Cs2P2 (space group Immm, #71) | ML-r²SCAN+rVV10 | E_form: -0.53 eV per atom